According to ML-r2SCAN+rVV10, amorphous Al83La17 oxide (remark: a learned potential made the glass) has a material density of 3.86 g/cm³.
According to ML-r2SCAN+rVV10, BeCl₂ (No. 72) has a heat of formation of -1.67 eV atom⁻¹.
At the ML-r2SCAN level, glassy Y₀.₄₇Si₀.₃₉Mg₀.₁₄O₁.₆₂₅ (remark: a learned potential made the glass) shows a formation energy of -3.36 eV atom⁻¹.
According to ML-r2SCAN on a learned potential's paths, Fe vacancy hopping in Ac₃FeAlTe₇ (No. 173) (ion charge: 2, path: the easiest) has an activation energy for migration of 0.79 eV.